ML-HSE06 gives cadmium thiogallate [C2/c, #15] an estimated band gap Eg of 2.86 eV.
ML-HSE06 gives Y6Mg5Sn [Cmmm, #65] an estimated band gap Eg of 0.00 eV.
ML-HSE06 predicts that Mn2InGaO6 [R3, #146] has an estimated band gap Eg of 1.59 eV.
ML-HSE06 gives Ba2ZnTaO6 [Fm-3m] an estimated band gap Eg of 0.00 eV.
ML-HSEsol gives Zr3ZnCN6 [I-42d, #122] an estimated band gap Eg of 2.63 eV.
ML-HSE06 predicts that Na2TaAsO6 [P4/mmm] has an estimated band gap Eg of 2.02 eV.
ML-HSE06 predicts that Mg3CuNi3AgF12 [P-1, #2] has an estimated band gap Eg of 2.22 eV.
ML-HSE06 gives BaCaTaPBr6 [P2_1, #4] an estimated band gap Eg of 2.13 eV.
ML-G0W0 with spin-orbit coupling predicts that NaSrCl3 [P-3m1] has an estimated band gap Eg of 8.42 eV.
ML-HSE06 predicts that HgGa2Se2S2 [R-3m, #166] has an estimated band gap Eg of 1.82 eV.
ML-HSE06 gives CsTlTcCl6 [P-31c, #163] an estimated band gap Eg of 3.02 eV.
ML-HSE06 gives Sc6Tl7Ir8I28O19 [Pc, #7] an estimated band gap Eg of 0.06 eV.